{"formula": "In2FePtRhAu", "sg": "P1", "xc": "ML-DFT-r2SCAN", "bulk modulus B0 [GPa]": 146}
{"formula": "Sr2AuCdPdSb", "sg": "#156", "xc": "ML-r2SCAN+rVV10", "bulk modulus B0 [GPa]": 55}
{"formula": "KLiBa2(O2)F4", "sg": "P-6", "xc": "ML-r2SCAN+rVV10", "bulk modulus B0 [GPa]": 58}
{"formula": "SrAc16Ga8SbWN26", "sg": "#2", "xc": "ML-r2SCAN+rVV10", "bulk modulus B0 [GPa]": 117}
{"formula": "Ba2MgAs2", "sg": "P-31m", "xc": "ML-DFT-r2SCAN", "bulk modulus B0 [GPa]": 38}
{"formula": "TiC", "sg": "#225", "xc": "ML-DFT-r2SCAN", "bulk modulus B0 [GPa]": 265}
{"formula": "LaVO3", "sg": "Pnma", "xc": "ML-DFT-r2SCAN", "bulk modulus B0 [GPa]": 179}
{"formula": "Ba2TiTe4", "sg": "#186", "xc": "ML-r2SCAN+rVV10", "bulk modulus B0 [GPa]": 28}
{"formula": "Pd2SSi3Sb2P6", "sg": "#121", "xc": "ML-DFT-PBEsol", "bulk modulus B0 [GPa]": 88}
{"formula": "ZnCd3HgSe5", "sg": "I-42d", "xc": "ML-DFT-r2SCAN", "bulk modulus B0 [GPa]": 54}
{"formula": "Sr2La2Cu2Ti2O11", "sg": "#123", "xc": "ML-DFT-r2SCAN", "bulk modulus B0 [GPa]": 155}
{"formula": "Li15In4Sn2BiSb2", "sg": "#67", "xc": "ML-DFT-r2SCAN", "bulk modulus B0 [GPa]": 34}
{"formula": "TiMnAl4V4Fe4W2", "sg": "#71", "xc": "ML-DFT-r2SCAN", "bulk modulus B0 [GPa]": 161}
{"formula": "Y2RuGeSi", "sg": "#12", "xc": "ML-DFT-r2SCAN", "bulk modulus B0 [GPa]": 106}
{"formula": "KNaNi2O4", "sg": "C2/m", "xc": "ML-r2SCAN+U", "bulk modulus B0 [GPa]": 108}
{"formula": "Pd4SnSi3", "sg": "#6", "xc": "ML-DFT-r2SCAN", "bulk modulus B0 [GPa]": 144}